Surrogate-model predictions

Q: What does ML-predicted HSE06 give for silver on the hafnium site paired with tungsten in place of one hafnium atom in monoclinic HfO2 (remark: shallow levels aren't counted)?
A: The location of ε(+1/0) above the valence band edge is 1.2 eV.